# Neural-network predictions

According to ML-HSE06 hybrid DFT, K$_2$Ni$_3$V$_2$O$_8$(OH)$_2$ (space group C2/m) has an estimated band gap of 4.12 eV.

According to ML-r2SCAN meta-GGA, Na2LaBiO4 (space group P2/m) has a mean electron effective mass of 0.56 electron masses.

According to ML-r2SCAN meta-GGA, TiC on diamond(110) has an interface energy of 3.78 J/m².

According to ML-r2SCAN meta-GGA, a neutral La vacancy in La$_2$Cu$_3$Zn intermetallic (space group Fmmm) (La-rich) has a formation energy of 2.86 eV.

At the ML-HSE06 hybrid DFT level, Ca2CdI2O2 (space group C2) shows an estimated band gap of 3.84 eV.

According to ML-r²SCAN+rVV10 with HSE06 band edges, P63mc CdSe(10-10) on R-3m NaErS2(10-11), fit 2 (remark: 4f levels left out) has a valence offset (film less substrate) of 0.50 eV.

At the ML-r²SCAN+U level, Y$_2$BaRuO$_6$ (yttrium barium ruthenium oxide) (space group P$\bar{1}$) (remark: without LO-TO splitting) shows a highest zone-center phonon frequency of 707 cm⁻¹.

At the ML-HSE06 hybrid DFT level, Se-site F in indium(II) selenide (space group P6$_3$/mmc) (remark: further charges may be stable) shows a transition level above valence band (0/-1) of 0.94 eV.

At the ML-r²SCAN with HSE06 band edges level, O vacancy in BaSrMg2O4 (space group P3) (remark: further charges may be stable) shows a transition level above valence band (+1/0) of 3.54 eV.

According to ML-DFT (PBEsol), the (001) surface of MnFe3N4 (space group P4mm) has a work function of 4.73 eV.

At the ML-r²SCAN+rVV10 level, the (110) facet of tetragonal Li2ZnGeS4 (space group I-4, No. 82) shows a surface energy of 0.71 J/m².

According to ML-r²SCAN with hybrid band edges, the a-Hf$_2$Ta$_2$O$_9$–AlGaAs$_2$ interface (remark: a learned potential made the glass; this method failed a lab check) has an electron barrier of 0.77 eV.

At the ML-BEEF-vdW, on RPBE's structures level, the cerium dialuminide(0001) surface (space group P3m1) shows an adsorption energy of S by BEEF-vdW of -2.73 eV.

According to ML-r2SCAN meta-GGA, the (120) surface of NH4SrPO4 (space group Pna21) (from the bulk band edges) has an ionization potential of 6.16 eV.

According to ML-r²SCAN with HSE06's shift, amorphous In64Al22Sb14 oxide (remark: a learned potential made the glass; this method failed a lab check) has an estimated Tauc gap of 2.54 eV.

At the ML-DFT (PBEsol) level, the (10$\bar{3}$) face of Pd$_3$AgBa intermetallic (space group P2$_1$/m) shows a surface energy of 1.04 J/m².

According to ML-r²SCAN+rVV10, PtSi(011) covered by Ni(001) (remark: this method failed a lab check) has a work of separation of 3.62 J/m².

At the ML-r2SCAN meta-GGA level, NiMn$_2$Se$_4$ (nickel manganese selenide) (space group C2/m) shows a plasma frequency of 2.65 eV.

At the ML-r²SCAN+rVV10 level, trigonal SiO$_2$(10$\bar{1}$0) with a tetragonal TiAlN$_2$(001) [rock salt (100)] overlayer, coincidence cell 2 (remark: this method failed a lab check) shows a work of separation of 3.04 J/m².

According to ML-r²SCAN with hybrid band edges, the a-Y$_{0.5}$Zr$_{0.5}$O$_{1.5}$N$_{0.17}$–ML WS$_2$ interface (remark: a learned potential made the glass; this method failed a lab check) has an electron barrier of 2.49 eV.

At the ML-r²SCAN+rVV10 level, Al-terminated AlB$_2$(0001) covered by Na(110) (remark: this method failed a lab check) shows a work of separation of 1.35 J/m².

According to ML-r2SCAN meta-GGA, a crystalline HfMg gate electrode on a-Al$_2$O$_3$ (remark: a learned potential made the glass) has a unrelaxed work of separation of 3.16 J/m².

According to ML-r2SCAN meta-GGA, GdCo$_3$Si$_2$ (gadolinium cobalt silicide) (space group Imma) has a formation energy of -0.57 eV per atom.

At the ML-HSE06 + spin-orbit coupling level, the Cd$_{0.5}$Mg$_{0.5}$S$_{0.625}$Se$_{0.375}$–ZnSTe (62.5% Te) heterointerface, coherently strained to (001)-oriented GaAs (remark: this method failed a lab check) shows an electron barrier from the first layer into the second of 0.57 eV.